Machine-learning estimates for possibly hypothetical materials (not calculations).

[ML-r²SCAN with HSE06 band edges] samarium/gallium nitride (000-1) (remark: this method failed a lab check; 4f levels left out): electron Schottky barrier = 0.51 eV
[ML-r²SCAN with HSE06 band edges] hafnium carbide/AlGaN2(10-10) (remark: this method failed a lab check): electron Schottky barrier = 1.62 eV
[ML-r²SCAN with HSE06 band edges] Nb3Te/β-Ga2O3(100) (remark: this method failed a lab check): electron Schottky barrier = 0.37 eV
[ML-r²SCAN with HSE06 band edges] TiPdGe/aluminum phosphide (110) (remark: this method failed a lab check): electron Schottky barrier = 0.59 eV
[ML-r²SCAN with HSE06 band edges] TaV2 on Si(111), with segregated Li (remark: this method failed a lab check): electron Schottky barrier = 0.36 eV
[ML-r²SCAN with HSE06 band edges] divanadium hydride/gallium arsenide (100) (remark: this method failed a lab check): electron Schottky barrier = 0.62 eV
[ML-r²SCAN with HSE06 band edges] V3Pd/aluminum phosphide (001) (remark: this method failed a lab check): electron Schottky barrier = 0.67 eV
[ML-r²SCAN with HSE06 band edges] LaRh2 on Ge(111) (remark: this method failed a lab check): electron Schottky barrier = 0.52 eV